Surrogate-model predictions

formula; space group; case; functional; remark; result
baddeleyite (ZrO2); -; barium–scandium complex (Ba(Zr)–Sc(Zr)); estimated DFT-HSE06; shallow levels aren't counted; charge-state transition level (-1/-3) referenced to the VBM 2.02 eV
monoclinic HfO2; P21/c; As on Hf's site next to W on Hf's site; estimated DFT-HSE06; shallow levels aren't counted; charge-state transition level (-1/-3) referenced to the VBM 4.71 eV
α-Al2O3; R-3c; gallium–indium complex (Ga(Al)–In(Al)); surrogate DFT-HSE06; shallow levels aren't counted; charge-state transition level (0/-2) referenced to the VBM 7.36 eV